Approximate values from a learned model for possibly hypothetical materials

Calculations on a (101) slab of tetragonal HfCo2Al5 (I4/mmm) with ML-r2SCAN yield a WF of 4.5 eV.